# Machine-learning estimates for possibly hypothetical materials (not simulated directly)

Q: What does ML-r²SCAN with HSE06's shift give for Hf0.6Si0.28La0.12O1.94 glass (remark: a learned potential made the glass; this method failed a lab check)?
A: The estimated Tauc gap is 5.81 eV.

Q: What does ML-hybrid DFT (HSE06) give for a substitutional In impurity at the Mg site in SrMg2As2 in No. 164 (remark: further charges may be stable)?
A: The transition level above valence band (+1/0) is 1.82 eV.

Q: What does ML-DFT (r2SCAN) give for BP3N6 in C2?
A: The hole mass is 1.50 m_e.

Q: What does ML-DFT (r2SCAN) give for PtGeS in Pca21 (at 300 K)?
A: The isotopically pure lattice thermal conductivity is 23.8 W/(m K).

Q: What does ML-DFT (r2SCAN) give for the interface between largely disordered Hf3Ru and a-Al2O3 (remark: a learned potential made the glass; this method failed a lab check)?
A: The effective work function is 3.66 eV.

Q: What does ML-r²SCAN+rVV10 give for the SiC(110) (F-43m)/rhombohedral InGaZnO4(11-20) interface (remark: this method failed a lab check)?
A: The work of separation is 2.40 J/m².

Q: What does ML-r²SCAN+rVV10 give for HgNiSe2 in No. 14?
A: The bulk modulus is 44.3 GPa.

Q: What does ML-DFT (r2SCAN) give for S6Sb36Se58 glass (remark: a learned potential made the glass)?
A: The static dielectric constant is 27.5.

Q: What does ML-r²SCAN with HSE06 band edges give for a substitutional Be impurity at the B site in BAs in No. 216 (growth conditions giving the lowest defect formation energy) (remark: further charges may be stable)?
A: The formation energy with Fermi level in mid gap is 0.30 eV.

Q: What does ML-r²SCAN+rVV10 give for Te0.51Al0.49O1.755 glass (remark: a learned potential made the glass)?
A: The density is 4.56 g/cm³.

Task: estimate the ML-DFT (r2SCAN) result for W5Pt4Se in No. 123.
Answer: shear modulus 110 GPa

Q: What does ML-DFT (r2SCAN) give for ErPdPt6 in No. 123?
A: The shear modulus is 70 GPa.

Q: What does ML-r²SCAN+rVV10 give for Y3Ag3Bi4 in No. 220?
A: The bulk modulus is 72 GPa.

Task: estimate the ML-r²SCAN with hybrid band edges result for amorphous Ga0.6Ge0.4O1.7 on GaN (remark: a learned potential made the glass; this method failed a lab check).
Answer: electron barrier 0.67 eV

Task: estimate the ML-r²SCAN+rVV10 result for an AlTiN2(0001) slab in No. 166.
Answer: work function 3.91 eV

Task: estimate the ML-r²SCAN+rVV10 result for Ca5BeO6 in C2/m (at 300 K).
Answer: isotopically pure lattice thermal conductivity 4.1 W/(m K)